Estimates for ideal, clean interfaces

We ran estimated r2SCAN+rVV10 on TaN(100) (Fm-3m) deposited on Ga2Te5(101) (I4/m) (remark: this method failed a lab check: work of separation) and found that its work of separation W_sep is 1.06 J/m^2.

When R-3m Ti8C5(01-12) on Pm-3m NdCd(100) is calculated with estimated r2SCAN+rVV10, the work of separation W_sep is 2.19 J/m^2.